Properties predicted by machine learning for possibly hypothetical materials

ML-r2SCAN+rVV10 run on orthorhombic Bi2TeO6(010)/orthorhombic GeAsSe(001) stack (remark: this method failed a lab check) finished: work of separation per unit area = 0.44 J m⁻²
ML-r2SCAN+rVV10 with HSE06 band edges run on RhTe2 contact to single-layer HfSe2 (remark: this method failed a lab check) finished: barrier height ΦBn = 0.33 eV
ML-r2SCAN+rVV10 run on SiBAlGeOx glass (Si:B:Al:Ge = 51:26:12:11) (remark: a learned potential made the glass) finished: density (d) = 2.35 g/cc
ML-r2SCAN meta-GGA run on tetragonal Sc2PtGe2 (space group P4/mbm) finished: incompressibility = 125 GPa
ML-r2SCAN meta-GGA run on monoclinic AuSbO4 (space group C2/c) finished: high-frequency relative permittivity = 4.32
ML-HSE06 hybrid DFT run on monoclinic Ag2ZnSnS4 (silver zinc tin sulfide) (space group C2/c), (100) slab, from the bulk band edges finished: ionization potential (IP) = 6.05 eV
ML-HSE06 hybrid DFT run on tetragonal ordered Ba0.5Ca0.5CdF4 (space group I-4) finished: high-frequency relative permittivity = 2.35
ML-HSE06 hybrid DFT run on tetragonal Cs2Ba3Mo3Re2O20 (space group I-42d) finished: estimated Eg = 4.68 eV